Formula  Symmetry  Case  Theory  Remark  Result
Ca$_3$MgNb$_2$O$_9$  #14  -  ML-r²SCAN  -  high-frequency dielectric constant 4.32
Ge24H20As2O12  P-1  -  ML-r2SCAN+rVV10  -  hole eff. mass 1.74 m_0
amorphous 61.3Al$_2$O$_3$·29SiO$_2$·9.7HfO$_2$  -  -  ML-r²SCAN  a learned potential made the glass  DC dielectric constant 8.2
amorphous 52BaO·48SiO$_2$  -  -  ML-r2SCAN+rVV10  a learned potential made the glass  formation energy per atom -3.19 eV per atom
TlKCsCl3  P21/m  -  ML-r2SCAN+rVV10  -  CBM effective mass 0.95 m_0
amorphous Al60Si40 oxynitride with 15% N  -  -  ML-r2SCAN+rVV10  a learned potential made the glass  dens. 2.88 g/cm3
CaSn(AsO$_4$)$_2$ (001)  #15  from the bulk band edges  ML-HSE06  -  ionization potential 7.61 eV
Ho$_3$Mn$_2$Al$_3$Fe$_2$Ni$_8$ (01$\bar{1}$2)  #143  -  ML-r²SCAN  -  E$_{surf}$ 1.85 J m-2
KTa$_{0.5}$Sb$_{0.5}$O$_3$/CaSnO$_3$ (substrate: SrTiO$_3$(001))  -  -  an ML model of a dielectric-dependent hybrid with spin–orbit coupling  this method failed a lab check  valence band offset (KTa$_{0.5}$Sb$_{0.5}$O$_3$ relative to CaSnO$_3$) 0.08 eV
K$_2$Ba(O$_2$)$_2$  #139  -  ML-r²SCAN  without LO-TO splitting  highest phonon wavenumber at q = 0 (without LO–TO splitting) 897 1/cm
Hf$_2$Pd/ZnO(10$\bar{1}$0) Schottky contact  -  -  ML-r2SCAN with HSE06 band edges  this method failed a lab check  E$_c$ − E$_F$ at the interface -0.27 eV
Li$_2$MgMn$_2$GeSe$_6$  #123  -  ML-r²SCAN  without LO-TO splitting  highest phonon wavenumber at q = 0 (without LO–TO splitting) 304 1/cm
TiGe$_2$/ZnTe(110) Schottky contact  -  -  ML-r²SCAN  -  specific interface energy γ$_i$ 1.06 J m-2
Ca$_2$MgO$_3$  #71  -  ML-r²SCAN  -  estimated band-gap energy 4.52 eV
CaSn$_3$/ZnSe(110) Schottky contact  -  -  ML-r²SCAN  -  specific interface energy γ$_i$ -0.61 J m-2
AgSr$_2$Te$_3$  #164  -  ML-r²SCAN  -  E$_f$ -1.27 eV per atom
TlCo(CO$_3$)F  #166  -  ML-HSE06  -  high-frequency dielectric constant 3.32
amorphous 85SnO$_2$·15TeO$_2$  -  -  ML-r2SCAN+rVV10  a learned potential made the glass  modulus of elasticity in tension 111 GPa
Ba$_3$KO (10$\bar{1}$0)  #194  -  ML-r²SCAN  -  E$_{surf}$ 0.19 J m-2
CeNiBeGe2  P4/nmm  (112) surface  an ML model of the study of adsorption in HSE06+D4 (starting from r2SCAN's structures)  -  ΔE$_{ads}$(CO) at the HSE06-D4 level -1.83 eV
amorphous La67Si28Al5 oxynitride with 8% N  -  -  ML-r²SCAN  a learned potential made the glass  formation energy per atom -3.30 eV per atom
Si/Zn0.75Mg0.25S0.5Se0.3125Te0.1875 on Ge(110)  -  -  ML-HSE06 with spin–orbit coupling  this method failed a lab check  valence band offset (Si relative to Zn$_{0.75}$Mg$_{0.25}$S$_{0.5}$Se$_{0.3125}$Te$_{0.1875}$) 0.96 eV
CaCuGa$_6$  #123  -  ML-r²SCAN  -  E$_f$ -0.30 eV per atom
Fe(100)/1L-WSi$_2$N$_4$  -  -  ML-r2SCAN+rVV10 with HSE06 band edges  this method failed a lab check  E$_c$ − E$_F$ at the interface 0.22 eV